# Learned estimates of DFT results for known or invented materials

ML-r2SCAN predicts that a crystalline Sb3Tl gate electrode on a-HfO2, interfacial oxygen 2 nm⁻² (remark: a learned potential made the glass) has a unrelaxed work of separation of 1.4 J/m².
ML-r2SCAN predicts that RhBi on GaN(10-10) has an interface energy of 1.7 J/m².